Rough figures, taken from calculations and perturbed at random

With approximate r2SCAN, we obtain for diffusion of interstitial potassium in orthorhombic YF3 (q = +1) a barrier to migration in the [0 1 0] direction of 0.53 eV.
With approximate HSE06, we obtain for diffusion of interstitial manganese in ordered ferroelectric Hf0.5Zr0.5O2 (q = 0, unpaired electrons: 1) (remark: If the spin changes on the way, to 3 unpaired electrons, the barrier in r2SCAN could be as low as 1.76 eV; If the spin changes on the way, to 3 unpaired electrons, the barrier in HSE06 could be as low as 1.50 eV) a barrier to migration in the [1 0 0] direction of 2.69 eV.
Calculations on C migration by the vacancy mechanism in Al2O3 [R-3c] (corundum, on O's site, paired with a vacancy of O, charge 0) with approximate r2SCAN yield a 3D migration energy barrier Em of 2.87 eV.
With approximate HSE06, we obtain for N migration by the interstitial mechanism in ZrO2 [P42/nmc] (tetragonal, charge +3) (remark: The lowest form's or the saddle's largest moves, in the smaller cell and then in HSE06, add up to over 0.8 Å, so HSE06's value is less sure) a 3D migration energy barrier Em of 0.91 eV.
Calculations on diffusion of interstitial iron in bixbyite Sc2O3 (q = +1, unpaired electrons: 3) with approximate r2SCAN yield a 3D migration energy barrier Em of 1.3 eV.
With approximate r2SCAN, we obtain for diffusion of interstitial tin in zinc-blende ZnSe (q = 0) a 3D migration energy barrier Em of 0.56 eV.
With approximate r2SCAN, we obtain for diffusion of silver-site rhenium via silver vacancies in fcc Ag (remark: The lowest form has the vacancy as far from the guest as the definition allows, so they may repel, and be kept together only by the definition) a 3D migration energy barrier Em of 0.87 eV.
With approximate r2SCAN, we obtain for diffusion of interstitial hydrogen in rock-salt TiC a 3D migration energy barrier Em of 0.47 eV.
With approximate r2SCAN, we obtain for Ca migration by the interstitial mechanism in Si [Fd-3m] (diamond-cubic, charge +2) a 3D migration energy barrier Em of 2.01 eV.
With approximate r2SCAN, we obtain for diffusion of titanium-site tungsten via titanium vacancies in anatase TiO2 (q = -2) a barrier to migration in the [1 0 0] direction of 2.25 eV.
With approximate r2SCAN, we obtain for diffusion of interstitial sulfur in rhombohedral YOF (q = +2) (remark: In r2SCAN a form with the displaced host atom further from the guest, or the host further rearranged, lies up to 0.6 eV below the lowest compact form; In r2SCAN the search met a form with two or more host atoms on other elements' sites, 2.3 eV under the path's top) a (0 0 1) in-plane migration barrier of 1.63 eV.
Calculations on diffusion of copper-site cobalt via copper vacancies in fcc Cu with approximate r2SCAN yield a 3D migration energy barrier Em of 1.01 eV.
Calculations on diffusion of interstitial platinum in zinc-blende BAs (q = 0) with approximate r2SCAN yield a 3D migration energy barrier Em of 0.87 eV.
With approximate r2SCAN, we obtain for diffusion of interstitial potassium in zinc-blende CdTe (q = +1) a 3D migration energy barrier Em of 0.58 eV.
Calculations on diffusion of gallium-site scandium via gallium vacancies in wurtzite GaN (q = -3) with approximate r2SCAN yield a (0 0 1) in-plane migration barrier of 2.72 eV.
With approximate r2SCAN, we obtain for diffusion of interstitial cobalt in bixbyite In2O3 (q = +3) (remark: At the highest saddle the closed shell isn't the lowest electronic state; If the spin changes on the way, to 2 unpaired electrons, the barrier in r2SCAN in the smaller cell could be as low as 1.27 eV; If the spin changes on the way, to 4 unpaired electrons, the barrier in r2SCAN could be as low as 1.04 eV; If the spin changes on the way, to 4 unpaired electrons, the barrier in HSE06 could be as low as 0.83 eV) a 3D migration energy barrier Em of 1.98 eV.
Calculations on diffusion of interstitial aluminum in zinc-blende ZnS (q = +3) with approximate r2SCAN (remark: In r2SCAN a form with the displaced host atom further from the guest, or the host further rearranged, lies up to 0.3 eV below the lowest compact form) yield a 3D migration energy barrier Em of 1.76 eV.
With approximate r2SCAN, we obtain for diffusion of interstitial lithium in rock-salt MgO (q = +1) a 3D migration energy barrier Em of 1.31 eV.
Calculations on vanadium migration by the interstitial mechanism in InP [F-43m] (zinc-blende, charge +3, unpaired electrons: 2) with approximate r2SCAN (remark: The program warned of excitonic_instability at the lowest form or on the highest hop, so an electronic state may not be the lowest) yield a 3D migration energy barrier Em of 1.19 eV.
With approximate r2SCAN, we obtain for diffusion of interstitial fluorine in fcc Ni a 3D migration energy barrier Em of 1.12 eV.
Calculations on diffusion of interstitial tungsten in polar orthorhombic HfO2 (q = +6) with approximate r2SCAN yield a barrier to migration in the [0 0 1] direction of 2.5 eV.
With approximate r2SCAN, we obtain for Hf migration by the interstitial mechanism in BeO [P63mc] (wurtzite, charge +4) a (0 0 1) in-plane migration barrier of 2.11 eV.
With approximate r2SCAN, we obtain for diffusion of interstitial bromine in β-Si3N4 (q = +1) a barrier to migration in the [0 0 1] direction of 0.45 eV.
Calculations on Au migration by the interstitial mechanism in GeO2 [P3121] (α-quartz, charge +1) with approximate r2SCAN yield a barrier to migration in the [0 0 1] direction of 1.02 eV.